Rough figures, taken from calculations and perturbed at random.

The approximate r2SCAN meta-GGA prediction for the ΔEm for 3D migration of interstitial Sb (Sb_i) diffusion in diamond-cubic C (q=0, unpaired electrons: 1) is 6.19 eV.
Next is the O-doped Mo Σ5(310) GB (tight-site substitution), where approximate r2SCAN (Ansatz, on a learned potential's structure, grain ang: 16, mesh ang: 48, relaxed ang: 10) puts the E_seg per defect at about -2.42 eV.
Approximate r2SCAN+rVV10 with HSE06 band edges Schottky barrier height for holes for a film of Ni2B(101) [I4/mcm] on BaMgF4(010) [Cmc2_1] (remark: this method failed a lab check: a barrier's change between two metals on one substrate): about 6.3 eV.
Using approximate HSE06 hybrid DFT, we find that the migration barrier within the (0 0 1) plane for interstitial Na (Na_i) diffusion in hexagonal La2O3 (q=+1) is about 1.95 eV.
Next is a vertical Mo0.5W0.5Te2/PtSeTe heterostructure of monolayers, where approximate r2SCAN+rVV10 with HSE06 band edges puts the band offset CBM(Mo0.5W0.5Te2) − CBM(PtSeTe) at 0.21 eV.
Estimated metastable E_CBM - E(2-/-) for a complex of a C atom occupying an Al lattice site and a Ti atom occupying an Al lattice site (CAl–TiAl) in corundum (Al2O3) (remark: C_Al–Ti_Al(-1) has rearranged away from the named sites) (approximate HSE06 hybrid DFT): about 1.34 eV.
We report the approximate HSE06 + spin-orbit coupling n-SBH change for a-Ti0.50(Si,Ge)0.50/Si0.5Ge0.5 interface model 1 with C_Ge in plane 4 (site 3, first shell of 2 Ge and 2 Si) as 0.07 eV.
In the approximate r2SCAN meta-GGA description of a complex of an As atom occupying a N lattice site and a Ca atom occupying a Ga lattice site (AsN–CaGa) in wurtzite GaN (remark: As_N–Ca_Ga(+4) can rearrange into a lower defect; As_N–Ca_Ga(+4) may not be converged; As_N–Ca_Ga can rearrange into a lower defect; the host may rearrange around As_N–Ca_Ga(+4)), the E(3+/4+) - E_VBM is -0.7 eV.
